Estimates, from a fitted model

For each compound: ML-estimated band gap [electron-volts]; ML-estimated melting point [kelvins]
InH₁₁Se₂SO₁₆: 5.2 550
FeTe0.02Bi1.98O4 (space group P42/mbc): 1.7 1200
BaLi₂MgGeS₅: 3.3 1300
AgRhPtSe4: 0.55 1100
EuNaP: 0.8 1400
Mo₀.₉₇Sb₀.₀₃S₂: 1.8 1500
Sn0.08Hf0.92O2 (space group P42/mnm): 5.8 2700
Tl₅.₈₂Na₀.₁₈CuTe₂O₁₀: 2.3 970
Ge₀.₄₅TePb₀.₅₅: 0.49 840
Lu₂TiMgO₆: 3.9 2200
Na₃Si₇Al₃Se₂₀: 3.1 950
LiAs0.85P0.15Se2 (space group C2/c): 1.3 750
Cs2TeBr4I1.2Cl0.8: 1.9 890
Cs₂Sn₀.₉₇Ga₀.₀₁I₅.₉₉: 1.3 720
Na₀.₀₈Cu₂.₀₂Zn₁.₀₃Ge₀.₄₂Si₀.₅₄Se₄: 1.7 1200
Cs1.9K0.1AgBiBr6: 2.1 820
tetragonal K₂Ba₀.₉Cu₀.₁Ta₂O₇ (space group I4/mmm, #139): 3.3 1800
SrSbCuS₃: 1.8 1000
Lu₃Se₂BrO₁₁: 4.7 1500
Ba₀.₀₈Ca₁.₉₂ZnP₂: 1.8 1600
Ba₂As₂.₈₅P₀.₁₅O₉: 4.8 1300
Tb₃RhO₆: 2.1 2300
rhombohedral EuFe₃B₄O₁₂ (space group R32, #155): 2.4 1500
Eu3Ag2Ge2Te8: 1.1 1000